Estimates, from a fitted model

For each compound: ML-estimated lattice constant a [nm]; ML-estimated bulk modulus [gigapascals]; ML-estimated enthalpy of formation from the elements [eV/atom]; ML-estimated highest Γ-point phonon frequency [cm⁻¹]; ML-estimated rigidity modulus [GPa]
Mg3Cu0.37Ni0.63Cl0.93 [Pm-3m]: 0.70 53 -0.63 330 26.2
ZnCuNdSb2 [P-3m1]: 0.438 62 -0.60 200 32.3
Re0.5Mo0.5 [I-43m]: 0.371 300 0.02 170 120
RbLiCu2O3 [P42/mnm]: 0.614 50 -1.30 740 22.7
CeGeRh2 [I41/amd]: 0.511 130 -0.92 240 42.9
Ti5.009Ge2.466Ni0.274Al0.251 [P63/mcm]: 0.82 130 -0.67 400 79
Sc5SiY [P4/mmm]: 0.600 61 -0.39 290 35.0
ScRbSe2 [R-3m]: 0.400 44 -1.83 260 26.5
Ni29La3Si4B10 [P4/nmm]: 1.04 180 -0.45 630 81
TbTe2P2 [I4/mmm]: 0.434 39 -0.86 390 24.0
TiCdLiF6 [P-31c]: 0.499 61 -3.16 580 27.9
PdTlSr [P-62m]: 0.73 52 -0.57 160 20.6
Zn2SrNaF7 [Fd-3m]: 0.82 65 -3.12 550 25.5
Y0.99La0.01As0.994P0.006O4 [I4_1/a]: 0.502 160 -2.74 820 72
GaNa3O [Pm-3m]: 0.483 35 -0.91 340 20.6
BiNiSr [P6_3/mmc]: 0.442 50 -0.53 200 24.0
Al2LuBrO4 [P4/mmm]: 0.523 110 -3.31 850 63
KSrP [P-62m]: 0.80 32 -0.89 210 17.7
τ-boride Ni21Hf2B6: 1.12 220 -0.36 620 94
Pr2Si2.9Al0.1O3.5N3.5 [P-42_1m]: 0.86 140 -2.49 1100 73
K2Si2Sr2O7 [P-3]: 0.71 67 -3.08 960 33.9
CsBaP [P6_3/mmc]: 0.615 21 -0.87 230 9.0
SiPd6S8 [P6_3mc]: 0.84 78 -0.47 550 25.7
Nb3Re0.09Au0.91 [Pm-3n]: 0.539 200 -0.11 250 74